Estimates for ideal, clean interfaces

Task: estimate the ML-r2SCAN+rVV10 result for Ho(10-11) (P6_3/mmc) on top of Ti2O(0001) (P-3m1).
Answer: work of separation 3.24 J/m²

Task: estimate the ML-r2SCAN+rVV10 result for Pd(111) (Fm-3m) on top of CaAg(001) (Cmcm).
Answer: work of separation 3.07 J/m²

Q: What does ML-r2SCAN+rVV10 give for Be(0001) (P6_3/mmc) on top of LaSn3(100) (Pm-3m)?
A: The work of separation is 1.88 J/m².

Task: estimate the ML-r2SCAN+rVV10 result for I4/mmm Li2CN2(101) on P63/mmc MoSe2(0001).
Answer: work of separation 0.3 J/m²

Task: estimate the ML-r2SCAN+rVV10 result for Pbam Ru5Si3(100) on Cmcm Ta3N5(001) (remark: this method failed a lab check: work of separation).
Answer: work of separation 3.51 J/m²

Task: estimate the ML-r2SCAN+rVV10 result for CoPt(001) (P4/mmm) on top of TiAl(101) (P4/mmm).
Answer: work of separation 4.88 J/m²

Task: estimate the ML-r2SCAN+rVV10 result for InGaP2(100) (P-4m2) [zincblende (110)] on top of Li3Sb(110) (Fm-3m).
Answer: work of separation 0.91 J/m²

Task: estimate the ML-r2SCAN+rVV10 result for Cr(111) (Im-3m) on top of MgI2(0001) (P-3m1) (remark: this method failed a lab check: work of separation).
Answer: work of separation 0.44 J/m²